These calculated values have been blurred a little, so none is exact.

Based on approximate r2SCAN, the lowest energy found relative to the nearest pair (charge +1, 3.56 Å apart) for the As_C–Ge_C complex in C (Fd-3m, #227) is estimated at -2.1 eV.
Modelling the interface of Ge0.96875Sn0.03125 with Zn0.9375Mg0.0625Se (substrate: GaAs(110)) with approximate HSE06+SOC, one finds that the hole barrier from the first layer into the second is about 1.78 eV.
Note on the C_N–H_i complex in sinoite (Si2N2O): binding energy (positive if they attract) (between neutral defects) with approximate HSE06 is 4.1 eV.
For the transition level above valence band (-2/-3) for the Mg_Hf–W_Hf complex in m-HfO2, the approximate HSE06 value is about 4.9 eV.
The valence offset (film less substrate) for a Sb2Te3 (0001) [R-3m]/SrGeTeO6 (11-22) [P312] heterostructure, according to approximate r2SCAN+rVV10 with HSE06 band edges, is about 3.42 eV.
Within approximate HSE06, the metastable transition level above valence band (+1/0) for the O_N–P_Si complex in β-Si3N4 comes to about 1.52 eV.
The predicted binding energy (positive if they attract) (N_O(+3) + S_O(+4) → N_O–S_O(+7)) for N on O's site next to S on O's site in monoclinic HfO2 (P21/c) (remark: N_O–S_O(+7) has rearranged away from the named sites; N_O–S_O(+7) may not be converged; the host may rearrange around N_O(+3); a level of N_O–S_O may be missing), using approximate HSE06, is about 0.58 eV.
In this work, the binding energy (positive if they attract) (between neutral defects) for the Ca_Hf–V_O complex in m-HfO2 (remark: the host may rearrange around Ca_Hf(0)) at the approximate HSE06 level is about 7.1 eV.
This section concerns Te incorporated on Ge or Si sites at the boundary between the Si0.75Ge0.25 layer and the underlying Si(001) (1.69×10¹⁴ per cm²) (remark: the alloy is an ordered stand-in), whose partition energy (inside Si0.75Ge0.25 less inside Si) in approximate HSE06 is -0.08 eV.
The binding energy (positive if they attract) (between neutral defects) that approximate HSE06 assigns to the Al_Si–F_C complex in 4H-SiC is about 4.22 eV.
Approximate r2SCAN predicts the solute-vacancy binding energy (positive if they attract) for vacancy-mediated vanadium diffusion on the Al sublattice in fcc Al to be about -0.02 eV.
With approximate r2SCAN, the energy relative to the main interface site (in place of Si, in the second atomic layer of Si0.5Ge0.5) for substitutional As on Ge or Si sites at the Si0.5Ge0.5/Ge(001) interface (1.55×10¹⁴ per cm²) (remark: the alloy is an ordered stand-in) is 0.07 eV.
The predicted transition level above valence band (+2/0) for the C_O–V_O complex in o-HfO2 (Pca21, #29), using approximate PBE0, is 3.8 eV.
